A fitted model's guesses for known or invented materials (not first-principles results):

## film of AgMg(110) on Ca-ended CaTiO$_{3}$(010)
ML-r2SCAN+rVV10 results
remark: this method failed a lab check
separation work: 0.92 J m-2

## film of Ir(001) on CaF$_{2}$(110)
ML-r2SCAN+rVV10 results
remark: this method failed a lab check
separation work: 0.66 J m-2

## film of Zr(0001) on HfSi(210)
ML-r2SCAN+rVV10 results
remark: this method failed a lab check
separation work: 3.48 J m-2

## film of NiAl(110) on B-ended AlB$_{2}$(10$\bar{1}$4)
ML-r2SCAN+rVV10 results
remark: this method failed a lab check
separation work: 2.65 J m-2

## film of Ba(110) on ZnO(10$\bar{1}$0)
ML-r2SCAN+rVV10 results
remark: this method failed a lab check
separation work: 1.64 J m-2

## Ca(111) on BaF2(111) (fluorite structure)
ML-r2SCAN+rVV10 results
remark: this method failed a lab check
separation work: 0.52 J m-2

## Mo(110) on Li-ended LiAlO2(101) (γ-LiAlO2 structure)
ML-r2SCAN+rVV10 results
remark: this method failed a lab check
separation work: 1.05 J m-2

## film of Ni(001) on MoO$_{2}$($\bar{1}$01)
ML-r2SCAN+rVV10 results
remark: this method failed a lab check
separation work: 2.21 J m-2

## film of Pb(001) on YF$_{3}$(010)
ML-r2SCAN+rVV10 results
remark: this method failed a lab check
separation work: 0.25 J m-2

## film of CuAu(101) on Cu$_{2}$O(111)
ML-r2SCAN+rVV10 results
remark: this method failed a lab check
separation work: 1.76 J m-2

## film of Ga(010) on VC(110)
ML-r2SCAN+rVV10 results
remark: this method failed a lab check
separation work: 3.05 J m-2

## Sb(0001) on CaF2(110) (fluorite structure)
ML-r2SCAN+rVV10 results
remark: this method failed a lab check
separation work: 0.24 J m-2

## film of Bi(0001) on La-ended La$_{2}$SiO$_{5}$(010)
ML-r2SCAN+rVV10 results
remark: this method failed a lab check
separation work: 0.37 J m-2

## film of Au(001) on Hf-ended SrHfO$_{3}$(101)
ML-r2SCAN+rVV10 results
remark: this method failed a lab check
separation work: 1.16 J m-2

## film of Sn(100) on Sb$_{2}$O$_{3}$(100)
ML-r2SCAN+rVV10 results
remark: this method failed a lab check
separation work: 0.23 J m-2

## film of Pb(111) on RuO$_{2}$(100)
ML-r2SCAN+rVV10 results
remark: this method failed a lab check
separation work: 1.23 J m-2

## film of Zn(0001) on W$_{2}$C(111)
ML-r2SCAN+rVV10 results
remark: this method failed a lab check
separation work: 2.61 J m-2

## Au(111) on Ti2N(110) (anti-rutile structure)
ML-r2SCAN+rVV10 results
remark: this method failed a lab check
separation work: 3.36 J m-2

## film of Pd(111) on N-ended Ta$_{2}$N($\bar{1}$2$\bar{1}$1)
ML-r2SCAN+rVV10 results
remark: this method failed a lab check
separation work: 3.90 J m-2

## film of Ni(001) on MoSi$_{2}$(001)
ML-r2SCAN+rVV10 results
remark: this method failed a lab check
separation work: 4.74 J m-2

## film of Pt(111) on B-ended Ta$_{2}$B(001)
ML-r2SCAN+rVV10 results
remark: this method failed a lab check
separation work: 5.05 J m-2

## Ir(111) on CaSnO3(001) (orthorhombic perovskite structure)
ML-r2SCAN+rVV10 results
remark: this method failed a lab check
separation work: 1.88 J m-2

## film of Ta(110) on Pt-ended PtCoO$_{2}$(0001)
ML-r2SCAN+rVV10 results
remark: this method failed a lab check
separation work: 6.59 J m-2

## Zn(0001) on SiO2(111) (α-cristobalite structure)
ML-r2SCAN+rVV10 results
remark: this method failed a lab check
separation work: 0.42 J m-2

## film of Ir(111) on N-ended Ta$_{2}$N($\bar{1}$2$\bar{1}$1)
ML-r2SCAN+rVV10 results
remark: this method failed a lab check
separation work: 4.28 J m-2

## film of CuPd(110) on CaMoO$_{4}$(001)
ML-r2SCAN+rVV10 results
remark: this method failed a lab check
separation work: 0.74 J m-2

## film of Pt$_{3}$Sn(111) on YSi(111)
ML-r2SCAN+rVV10 results
remark: this method failed a lab check
separation work: 3.12 J m-2

## film of Rh(111) on HfC(001)
ML-r2SCAN+rVV10 results
remark: this method failed a lab check
separation work: 3.62 J m-2

## film of Zn(0001) on SrMoO$_{4}$(001)
ML-r2SCAN+rVV10 results
remark: this method failed a lab check
separation work: 0.40 J m-2

## film of Mg(0001) on NbN(110)
ML-r2SCAN+rVV10 results
remark: this method failed a lab check
separation work: 2.37 J m-2

## film of Cd(0001) on Bi$_{2}$O$_{3}$($\bar{1}$01)
ML-r2SCAN+rVV10 results
remark: this method failed a lab check
separation work: 0.49 J m-2

## film of AgMg(110) on baddeleyite-structured ZrO$_{2}$(111)
ML-r2SCAN+rVV10 results
remark: this method failed a lab check
separation work: 1.01 J m-2